Rough figures, taken from calculations and perturbed at random

Crystal; Symmetry; Case; Theory; Remark; Result
diamond cubic Si; Fd-3m; complex of an Au_Si substitution and an In atom occupying a Si site; approximate HSE06; at or just beyond a band edge in HSE06; ε(+2/+1) − E_V 0.19 eV
monoclinic HfO2; -; complex of Sr at a Hf site and Ta at a Hf site; approximate HSE06; the host may rearrange around Sr_Hf–Ta_Hf(+1); +1/0 level relative to the VBM 0.41 eV
wurtzite AlN; -; single Ga atom replacing Al next to the Hf_Al substitutional defect; approximate HSE06; -; +1/0 charge-state transition energy above the VBM 5.2 eV
theta-Al2O3; -; H atom at an interstitial site; approximate HSE06; -; (+1/-1) level measured from the valence band maximum 4.47 eV
bulk hexagonal BN; -; one Si atom in place of a host B atom in the first coordination shell of O substituting for N; approximate HSE06; -; +2/+1 thermodynamic level (from VBM) 2.66 eV
3C-SiC; F-43m; complex of substitutional Al on the Si sublattice and the C vacancy; approximate HSE06; -; transition level for +1/0 relative to the VBM 2.34 eV
alpha-quartz SiO2; -; complex of the B-on-Si substitution and C substituting for O at nearest-neighbour separation; approximate HSE06; "B_Si–C_O(+3) may not be converged; the host may rearrange around B_Si–C_O(+3)"; +3/+1 level, VBM-referenced 1.07 eV
wurtzite GaN; -; Be at a Ga site next to Mg at a Ga site; approximate HSE06; the host may rearrange around Be_Ga–Mg_Ga(+1); transition level for +1/-1 relative to the VBM 0.25 eV